Machine-learning estimates, not calculations

crystal; symmetry; system; theory; remark; transition level above valence band (+4/+3) [eV]
HfO2; Pca21; Zr on Hf's site next to interstitial Mn; estimated HSE06; shallow levels aren't counted; 1.49